According to ML-DFT-r2SCAN, Pd2TaSn (space group I4/mmm) has a mean interband ε2 from 800 to 2500 nm of 28.4.

According to ML-DFT-r2SCAN, Zr₂GaGe (space group P2₁/m, monoclinic) has a mean interband ε2 from 800 to 2500 nm of 22.2.

At the ML-DFT-r2SCAN level, ZrScMn₃Ga₂C (space group F222, orthorhombic) shows a mean interband ε2 from 800 to 2500 nm of 32.1.

According to ML-DFT-r2SCAN, Sc3Pd2CoSn3 (space group P-62m) has a mean interband ε2 from 800 to 2500 nm of 18.0.

According to ML-DFT-r2SCAN, Y9AsAuSe2S5 (space group Immm) has a mean interband ε2 from 800 to 2500 nm of 27.4.

According to ML-DFT-r2SCAN, AlIn₃AgSn₄ (space group C2/m, monoclinic) has a mean interband ε2 from 800 to 2500 nm of 83.6.

At the ML-DFT-r2SCAN level, SrY₂Pt₇Cu₂ (space group R3̄m, rhombohedral) shows a mean interband ε2 from 800 to 2500 nm of 44.1.

According to ML-DFT-r2SCAN, MgRhP (space group P6̄2m, hexagonal) has a mean interband ε2 from 800 to 2500 nm of 17.9.

At the ML-DFT-r2SCAN level, SrMg8Zn4 (space group Pnn2) shows a mean interband ε2 from 800 to 2500 nm of 66.1.

At the ML-DFT-r2SCAN level, LaYNiMn (space group F4̄3m, cubic) shows a mean interband ε2 from 800 to 2500 nm of 31.7.

At the ML-DFT-r2SCAN level, Hf2Ni9Zn (space group P4/mmm) shows a mean interband ε2 from 800 to 2500 nm of 36.4.

According to ML-DFT-r2SCAN, Sr₇AlGa₇Fe (space group P3m1, trigonal) has a mean interband ε2 from 800 to 2500 nm of 28.4.

According to ML-DFT-r2SCAN, NaPt₃Be₂ (space group Imm2, orthorhombic) has a mean interband ε2 from 800 to 2500 nm of 27.5.

At the ML-DFT-r2SCAN level, Ba₃Y₆Al₁₂In (space group I4̄2m, tetragonal) shows a mean interband ε2 from 800 to 2500 nm of 36.1.

According to ML-DFT-r2SCAN, ScAl₄In₃ (space group I4/mmm, tetragonal) has a mean interband ε2 from 800 to 2500 nm of 79.8.

According to ML-r2SCAN+rVV10, Y₆SiPt₂Se₃ (space group C2/m, monoclinic) has a mean interband ε2 from 800 to 2500 nm of 18.4.